Estimated by a model fitted to DFT

We ran ML-estimated HSE06 on the nearest-neighbour pair of a single Sc atom replacing Mg and P substituting for Mg in MgO (space group Fm-3m) (remark: shallow levels aren't counted) and found that its transition level below conduction band (+4/+2) is 4.07 eV.
We ran surrogate HSE06 on an extra H atom between lattice sites as a nearest neighbour of the B-on-C substitution in C (space group Fd-3m) (remark: shallow levels aren't counted) and found that its 0/-1 thermodynamic level below the CBM is 1.48 eV.
When Zn replacing an Al atom next to an O atom at an interstitial site in wurtzite AlN (space group P63mc) is calculated with ML-estimated HSE06 (remark: shallow levels aren't counted), the transition level below conduction band (-1/-3) is 1.92 eV.
We ran surrogate HSE06 on one Cl atom in place of a host As atom next to the V_As defect in CuAu-type InGaAs2 (an ordered alloy) (remark: shallow levels aren't counted) and found that its +3/+2 thermodynamic level below the CBM is 0.39 eV.
We ran ML-estimated HSE06 on S in place of one O atom beside Cd replacing a Si atom in low quartz (SiO2) (remark: shallow levels aren't counted) and found that its depth of the 0/-1 level below the CBM is 4.4 eV.
We ran surrogate HSE06 on interstitial O beside an extra, interstitial Co atom in 3C-SiC (remark: shallow levels aren't counted) and found that its depth of the +2/+1 level below the CBM is 1.45 eV.
When a complex of the N_S substitutional defect and Si at a site normally held by Mo at nearest-neighbour separation in bulk 2H-MoS2 is calculated with ML-HSE06 (remark: shallow levels aren't counted), the transition level below conduction band (-1/-2) is 0.52 eV.
We ran ML-predicted HSE06 on a complex of a La atom occupying a Ga site and Na in place of one Ga atom in ZB GaAs (remark: shallow levels aren't counted) and found that its charge transition level (0/-1) below the conduction band minimum is 1.09 eV.
We ran ML-HSE06 on the Al_Si-Cd_Si pair in β-Si3N4 (remark: shallow levels aren't counted) and found that its 0/-1 thermodynamic level below the CBM is 5.08 eV.